Wherever a method is named below, the value is a machine-learned estimate of what it would give, not a calculation or measurement. Some random noise has been added.

ML-DFT-r2SCAN predicts the best-site segregation energy (interface minus semiconductor interior) for F at an interstitial site sitting between the amorphous Y<sub>0.8</sub>Al<sub>0.2</sub>O<sub>1.5</sub> film and the Si(100) surface (remark: an idealized interface; a learned potential made the glass) to be -1.9 eV.
Estimated pairing energy (> 0 is attractive) for neutral defects for a defect pair of a vacant W site and interstitial H in 2H-WS<sub>2</sub> (P6<sub>3</sub>/mmc) (ML-DFT-HSE06): 2.1 eV.
The ML-r2SCAN+rVV10 data give the relaxed separation work for the La(111)-on-Ti<sub>2</sub>N(101) interface carrying 13.2 atoms of Cl per square nanometre (remark: this method has passed no lab check, and failed one on pairs that react) as 1.1 J/m^2.
Note that the ML-DFT-HSE06 E_bind (neutral defects, positive means attraction) for the Mg–Ta complex (Mg_N–Ta_i) in sinoite (disilicon dinitride oxide) is about 4.09 eV.
The ML-r2SCAN+rVV10 prediction for the work of separation after relaxation of an interface holding 1.2e15 O atoms per square centimetre between Ru(0001) and BaO-terminated BaSnO<sub>3</sub>(001) (remark: this method failed a lab check: a work of adhesion's change between two substrates) is 0.34 J/m^2.
The ML-DFT-r2SCAN data give the interfacial segregation energy for the Al_Ge substitutional defect where Pd (fcc) meets Ge(100) (remark: an idealized interface) as -1.1 eV.
For the overall binding energy of a single SiSn3V defect in α-Ge (remark: all defects neutral), ML-DFT-HSE06 yields 1.62 eV.
Here the neutral-interstitial binding energy for one W atom in an interstitial position attached to the vacancy-dopant cluster Ge3V in diamond cubic Si (Fd-3m) is given by ML-DFT-HSE06 as 2.74 eV.
Here the binding energy of the complex (neutral defects, > 0 is attractive) for the La-vacancy pair (La_Zn–V_O) in wurtzite zinc(II) oxide (P6₃mc, no. 186) is given by ML-DFT-HSE06 as about 0.1 eV.
The binding energy (positive means attraction) for neutral pair from neutral constituents obtained with ML-DFT-HSE06 for Se on O's site next to interstitial Mn in bixbyite In2O3 (Ia-3) is -0.25 eV.
